Estimates for ideal, clean interfaces

Task: estimate the estimated r2SCAN+rVV10 result for the cubic ZnS(110)/orthorhombic ThSe2(100) interface.
Answer: interface separation energy 0.3 J m-2

Q: What does estimated r2SCAN+rVV10 give for the orthorhombic Mo2C(101)/tetragonal KN3(100) interface (remark: this method failed a lab check: work of separation)?
A: The interface separation energy is 1.1 J m-2.